InRh3Ca2(10-12) in #194 by ML-DFT (r2SCAN) -> vacuum work function 3.1 eV
a-B0.9Zn0.1O1.45/Ga2AsP insulator-semiconductor interface by ML-r2SCAN with hybrid band edges (remark: a learned potential made the glass; this method failed a lab check) -> CBO (B0.9Zn0.1O1.45 relative to Ga2AsP) 3.3 eV